{"compound": "tetragonal AgCu₃NiPt₄Zn₃", "space_group": "#123", "method": "ML-DFT-r2SCAN", "stiffness coefficient c33 [GPa]": 207}
{"compound": "rhombohedral AgNi₃Sn₆", "space_group": "#166", "method": "ML-DFT-r2SCAN", "stiffness coefficient c33 [GPa]": 155}
{"compound": "CoGeF6", "space_group": "P-31c", "method": "ML-r²SCAN+U", "stiffness coefficient c33 [GPa]": 98}
{"compound": "monoclinic Mg₂MnNb₆Sn₆W", "space_group": "#8", "method": "ML-DFT-r2SCAN", "stiffness coefficient c33 [GPa]": 206}
{"compound": "Mg7Si2O8(OH)6", "space_group": "P63", "method": "ML-DFT-r2SCAN", "stiffness coefficient c33 [GPa]": 210}
{"compound": "rhombohedral IrZnZr₆", "space_group": "#148", "method": "ML-DFT-r2SCAN", "stiffness coefficient c33 [GPa]": 163}
{"compound": "tetragonal Ca₃Fe₉Ge₁₄Zn₂", "space_group": "#123", "method": "ML-DFT-r2SCAN", "stiffness coefficient c33 [GPa]": 168}
{"compound": "monoclinic Ca₅Ge₂PbPt₂Te", "space_group": "#5", "method": "ML-r²SCAN+rVV10", "stiffness coefficient c33 [GPa]": 95}
{"compound": "BaIn10Sn3Bi4", "space_group": "P4/mmm", "method": "ML-r²SCAN+rVV10", "stiffness coefficient c33 [GPa]": 52}
{"compound": "Y2Al6Si", "space_group": "C2/m", "method": "ML-DFT-r2SCAN", "stiffness coefficient c33 [GPa]": 145}
{"compound": "Ca2PtAu", "space_group": "P21/m", "method": "ML-DFT-r2SCAN", "stiffness coefficient c33 [GPa]": 90}
{"compound": "Y2HfAu4C3", "space_group": "P-4m2", "method": "ML-DFT-r2SCAN", "stiffness coefficient c33 [GPa]": 216}